According to ML-HSE06+SOC, In0.5Ga0.5P/In0.1875Al0.625Ga0.1875P on In0.875Ga0.125As(001) (remark: this method failed a lab check) has a valence band offset (In$_{0.5}$Ga$_{0.5}$P relative to In$_{0.1875}$Al$_{0.625}$Ga$_{0.1875}$P) of 0.17 eV.
At the ML-HSE06+SOC level, the interface of GaP$_{1-x}$Sb$_x$ (x = 0.875) with InP on a (110) InP substrate (remark: this method failed a lab check) shows a valence band offset (GaP$_{0.125}$Sb$_{0.875}$ relative to InP) of 1.16 eV.
At the ML-HSE06+SOC level, In0.9375Al0.0625P/Al0.25Ga0.75As0.8125Sb0.1875 on GaAs(001) (remark: this method failed a lab check) shows a valence band offset (In$_{0.9375}$Al$_{0.0625}$P relative to Al$_{0.25}$Ga$_{0.75}$As$_{0.8125}$Sb$_{0.1875}$) of -0.52 eV.
According to ML-HSE06+SOC, GaAs0.6875Sb0.3125/Cd0.625Mg0.375S on AlAs(001) (remark: this method failed a lab check) has a valence band offset (GaAs$_{0.6875}$Sb$_{0.3125}$ relative to Cd$_{0.625}$Mg$_{0.375}$S) of 2.15 eV.
According to ML-HSE06+SOC, the interface of Zn$_x$Cd$_{1-x}$Se (x = 0.3125) with ZnS$_{1-x}$Te$_x$ (x = 0.8125) on a (110) InP substrate (remark: this method failed a lab check) has a valence band offset (Zn$_{0.3125}$Cd$_{0.6875}$Se relative to ZnS$_{0.1875}$Te$_{0.8125}$) of -0.71 eV.
At the ML-HSE06+SOC level, the interface of Zn$_{0.9375}$Mg$_{0.0625}$S$_{0.0625}$Se$_{0.9375}$ with GaAs on a (110) GaAs substrate (remark: this method failed a lab check) shows a valence band offset (Zn$_{0.9375}$Mg$_{0.0625}$S$_{0.0625}$Se$_{0.9375}$ relative to GaAs) of -1.04 eV.
At the ML-HSE06+SOC level, the interface of In$_x$Ga$_{1-x}$As (x = 0.6875) with Cd$_x$Mg$_{1-x}$Se (x = 0.0625) on a (001) AlAs$_{0.6875}$Sb$_{0.3125}$ substrate (remark: this method failed a lab check) shows a valence band offset (In$_{0.6875}$Ga$_{0.3125}$As relative to Cd$_{0.0625}$Mg$_{0.9375}$Se) of 1.78 eV.
According to ML-HSE06+SOC, the interface of AlSb with GaAs$_{1-x}$Sb$_x$ (x = 0.875) on a (001) InAs$_{0.875}$P$_{0.125}$ substrate (remark: this method failed a lab check) has a valence band offset (AlSb relative to GaAs$_{0.125}$Sb$_{0.875}$) of -0.37 eV.
According to ML-HSE06+SOC, In0.25Ga0.75As/Si0.65625Ge0.21875Sn0.125 on Si0.9375Ge0.0625(001) (remark: this method failed a lab check) has a valence band offset (In$_{0.25}$Ga$_{0.75}$As relative to Si$_{0.65625}$Ge$_{0.21875}$Sn$_{0.125}$) of -0.09 eV.
According to ML-HSE06+SOC, the interface of Si$_{1-x}$Ge$_x$ (x = 0.28125) with Si$_{0.625}$Ge$_{0.34375}$Sn$_{0.03125}$ on a (001) Si substrate (remark: this method failed a lab check) has a valence band offset (Si$_{0.71875}$Ge$_{0.28125}$ relative to Si$_{0.625}$Ge$_{0.34375}$Sn$_{0.03125}$) of -0.18 eV.
At the ML-HSE06+SOC level, the interface of AlAs$_{1-x}$P$_x$ (x = 0.375) with InP on a (001) InP substrate (remark: this method failed a lab check) shows a valence band offset (AlAs$_{0.625}$P$_{0.375}$ relative to InP) of 0.02 eV.
According to ML-HSE06+SOC, the interface of In$_{0.3125}$Ga$_{0.6875}$As$_{0.25}$Sb$_{0.75}$ with In$_x$Ga$_{1-x}$Sb (x = 0.375) on a (001) GaAs$_{0.3125}$Sb$_{0.6875}$ substrate (remark: this method failed a lab check) has a valence band offset (In$_{0.3125}$Ga$_{0.6875}$As$_{0.25}$Sb$_{0.75}$ relative to In$_{0.375}$Ga$_{0.625}$Sb) of -0.23 eV.
At the ML-HSE06+SOC level, the interface of InAs with In$_{0.125}$Al$_{0.3125}$Ga$_{0.5625}$As$_{0.5625}$Sb$_{0.4375}$ on a (001) GaSb substrate (remark: this method failed a lab check) shows a valence band offset (InAs relative to In$_{0.125}$Al$_{0.3125}$Ga$_{0.5625}$As$_{0.5625}$Sb$_{0.4375}$) of -0.29 eV.
According to ML-HSE06+SOC, the interface of Si with Sn$_{1-x}$Ge$_x$ (x = 0.75) on a (001) Ge substrate (remark: this method failed a lab check) has a valence band offset (Si relative to Sn$_{0.25}$Ge$_{0.75}$) of -0.76 eV.
According to ML-HSE06+SOC, the interface of AlAs$_{1-x}$Sb$_x$ (x = 0.875) with Al$_x$Ga$_{1-x}$Sb (x = 0.375) on a (001) InP substrate (remark: this method failed a lab check) has a valence band offset (AlAs$_{0.125}$Sb$_{0.875}$ relative to Al$_{0.375}$Ga$_{0.625}$Sb) of -0.39 eV.
At the ML-HSE06+SOC level, In0.25Ga0.75As0.75Sb0.25/Al0.3125Ga0.6875As on InP(001) (remark: this method failed a lab check) shows a valence band offset (In$_{0.25}$Ga$_{0.75}$As$_{0.75}$Sb$_{0.25}$ relative to Al$_{0.3125}$Ga$_{0.6875}$As) of 0.26 eV.
At the ML-HSE06+SOC level, the interface of MgS$_{1-x}$Se$_x$ (x = 0.625) with AlAs$_{1-x}$Sb$_x$ (x = 0.6875) on a (001) InAs$_{0.9375}$Sb$_{0.0625}$ substrate (remark: this method failed a lab check) shows a valence band offset (MgS$_{0.375}$Se$_{0.625}$ relative to AlAs$_{0.3125}$Sb$_{0.6875}$) of -2.02 eV.
According to ML-HSE06+SOC, the interface of In$_x$Ga$_{1-x}$N (x = 0.1875) with In$_x$Al$_{1-x}$N (x = 0.0625) on a (10−10) Al$_{0.1875}$Ga$_{0.8125}$N substrate (remark: this method failed a lab check) has a valence band offset (In$_{0.1875}$Ga$_{0.8125}$N relative to In$_{0.0625}$Al$_{0.9375}$N) of 0.85 eV.
At the ML-HSE06+SOC level, the interface of Al$_x$Ga$_{1-x}$As (x = 0.1875) with InAs$_{1-x}$P$_x$ (x = 0.625) on a (001) GaAs substrate (remark: this method failed a lab check) shows a valence band offset (Al$_{0.1875}$Ga$_{0.8125}$As relative to InAs$_{0.375}$P$_{0.625}$) of -0.09 eV.
At the ML-HSE06+SOC level, the interface of In$_{0.1875}$Al$_{0.6875}$Ga$_{0.125}$N with In$_x$Al$_{1-x}$N (x = 0.1875) on a (0001) GaN substrate (remark: this method failed a lab check) shows a valence band offset (In$_{0.1875}$Al$_{0.6875}$Ga$_{0.125}$N relative to In$_{0.1875}$Al$_{0.8125}$N) of 0.02 eV.
According to ML-HSE06+SOC, the interface of In$_x$Ga$_{1-x}$As (x = 0.125) with In$_x$Al$_{1-x}$P (x = 0.75) on a (001) GaAs substrate (remark: this method failed a lab check) has a valence band offset (In$_{0.125}$Ga$_{0.875}$As relative to In$_{0.75}$Al$_{0.25}$P) of 0.57 eV.
At the ML-HSE06+SOC level, the interface of Al$_x$Ga$_{1-x}$P (x = 0.25) with AlP on a (001) In$_{0.0625}$Ga$_{0.9375}$P substrate (remark: this method failed a lab check) shows a valence band offset (Al$_{0.25}$Ga$_{0.75}$P relative to AlP) of 0.47 eV.
At the ML-HSE06+SOC level, the interface of GaAs$_{1-x}$Sb$_x$ (x = 0.3125) with Hg$_{0.375}$Zn$_{0.0625}$Mg$_{0.5625}$Se on a (001) In$_{0.375}$Al$_{0.625}$As substrate (remark: this method failed a lab check) shows a valence band offset (GaAs$_{0.6875}$Sb$_{0.3125}$ relative to Hg$_{0.375}$Zn$_{0.0625}$Mg$_{0.5625}$Se) of 1.19 eV.
According to ML-HSE06+SOC, Al0.8125Ga0.1875As/Hg0.4375Zn0.5625S on Ge(110) (remark: this method failed a lab check) has a valence band offset (Al$_{0.8125}$Ga$_{0.1875}$As relative to Hg$_{0.4375}$Zn$_{0.5625}$S) of 0.74 eV.
According to ML-HSE06+SOC, the interface of GaAs$_{1-x}$Sb$_x$ (x = 0.5) with Al$_x$Ga$_{1-x}$Sb (x = 0.3125) on a (001) InP substrate (remark: this method failed a lab check) has a valence band offset (GaAs$_{0.5}$Sb$_{0.5}$ relative to Al$_{0.3125}$Ga$_{0.6875}$Sb) of -0.32 eV.
According to ML-HSE06+SOC, the interface of GaAs$_{1-x}$Sb$_x$ (x = 0.25) with Ge on a (110) Ge substrate (remark: this method failed a lab check) has a valence band offset (GaAs$_{0.75}$Sb$_{0.25}$ relative to Ge) of -0.19 eV.
At the ML-HSE06+SOC level, the interface of GaP with Al$_{0.6875}$Ga$_{0.3125}$As$_{0.6875}$P$_{0.3125}$ on a (001) In$_{0.0625}$Al$_{0.9375}$P substrate (remark: this method failed a lab check) shows a valence band offset (GaP relative to Al$_{0.6875}$Ga$_{0.3125}$As$_{0.6875}$P$_{0.3125}$) of -0.03 eV.
According to ML-HSE06+SOC, the interface of In$_x$Al$_{1-x}$As (x = 0.625) with Al$_x$Ga$_{1-x}$Sb (x = 0.75) on a (001) GaSb substrate (remark: this method failed a lab check) has a valence band offset (In$_{0.625}$Al$_{0.375}$As relative to Al$_{0.75}$Ga$_{0.25}$Sb) of -0.37 eV.
At the ML-HSE06+SOC level, the interface of ZnS$_{1-x}$Te$_x$ (x = 0.0625) with Cd$_x$Mg$_{1-x}$S (x = 0.0625) on a (001) ZnSe substrate (remark: this method failed a lab check) shows a valence band offset (ZnS$_{0.9375}$Te$_{0.0625}$ relative to Cd$_{0.0625}$Mg$_{0.9375}$S) of 1.39 eV.
At the ML-HSE06+SOC level, the interface of InAs$_{1-x}$Sb$_x$ (x = 0.125) with In$_x$Al$_{1-x}$As (x = 0.375) on a (110) GaAs substrate (remark: this method failed a lab check) shows a valence band offset (InAs$_{0.875}$Sb$_{0.125}$ relative to In$_{0.375}$Al$_{0.625}$As) of 0.76 eV.
According to ML-HSE06+SOC, GaAs0.6875Sb0.3125/In0.6875Al0.3125As on Zn0.625Cd0.375Se(001) (remark: this method failed a lab check) has a valence band offset (GaAs$_{0.6875}$Sb$_{0.3125}$ relative to In$_{0.6875}$Al$_{0.3125}$As) of 0.38 eV.
At the ML-HSE06+SOC level, the interface of GaAs$_{0.125}$P$_{0.625}$Sb$_{0.25}$ with In$_x$Ga$_{1-x}$P (x = 0.5) on a (001) Si substrate (remark: this method failed a lab check) shows a valence band offset (GaAs$_{0.125}$P$_{0.625}$Sb$_{0.25}$ relative to In$_{0.5}$Ga$_{0.5}$P) of 0.58 eV.